# Values estimated by a neural network for real and hypothetical materials (not calculations)

ML-r2SCAN and r2SCAN+rVV10 run on rhombohedral BaCaSeS in R3m, No. 160 finished: high-frequency dielectric constant = 4.8
ML-r2SCAN+U and HSE06 run on monoclinic Y2Mn2NiBiO9 in P21/c, No. 14 finished: high-frequency dielectric constant = 6.2
ML-PBEsol+U run on rhombohedral Rb3P2IrF21 in R-3m, No. 166 finished: high-frequency dielectric constant = 2.2
ML-HSE06 hybrid DFT run on triclinic SnIn(SeO4)F in P-1, No. 2 finished: high-frequency dielectric constant = 3.8
ML-r2SCAN meta-GGA run on cubic RbF (rubidium fluoride) in Fm-3m, No. 225 finished: high-frequency dielectric constant = 2.0
ML-r2SCAN meta-GGA run on orthorhombic LaAmO3 in Ibca, No. 73 finished: high-frequency dielectric constant = 4.8
ML-r2SCAN meta-GGA run on C12H22O4Pb in P-1 finished: high-frequency dielectric constant = 2.7
ML-r2SCAN meta-GGA run on rhombohedral ZnZrN2 in R-3m, No. 166 finished: r2SCAN-calculated ε_inf = 9